Rough figures, taken from calculations and perturbed at random

wurtzite beryllia (P6₃mc), defect pair of an O vacancy and B at the Be position | approximate hybrid DFT (HSE06) (remark: B_Be–v_O(-3) can rearrange into a lower defect; B_Be–v_O(-5) can rearrange into a lower defect; B_Be–v_O(-5) is lower with its parts further apart; some electrons of B_Be–v_O(-5) may be the host's own; B_Be–v_O(-5) may not be converged; B_Be–v_O can rearrange into a lower defect) | (3−/5−) transition level above the valence band 9.07 eV
monoclinic hafnia, defect pair of Nb at the Hf position and C at the O position | approximate hybrid DFT (HSE06) | E_bind (isolated defects minus complex) for C_{O}²⁺ + Nb_{Hf}⁺ → (C_{O}–Nb_{Hf})³⁺ 0.81 eV
m-zirconium dioxide, defect pair of Sc at the Zr position and Nb at the Zr position | approximate hybrid DFT (HSE06) | (−/2−) double acceptor level above the valence band 4.56 eV
rock salt magnesia (Fm-3m), F–vacancy pair moving on the O sublattice, charge state +3 | approximate DFT (r2SCAN) (remark: The guest and the vacancy have formal charges of one sign, so they may repel, and be kept together only by the definition) | 3D migration barrier 1.48 eV
alpha-aluminum oxide, defect pair of an O vacancy and an O vacancy | approximate hybrid DFT (HSE06) | E_bind (isolated defects minus complex) for V_{O}²⁻ + V_{O}⁰ → (V_{O}–V_{O})²⁻ 1.29 eV
4H-silicon carbide, defect pair of vanadium at the Si position and Ga at the Si position | approximate hybrid DFT (HSE06) | (0/−) acceptor level above the valence band 1.83 eV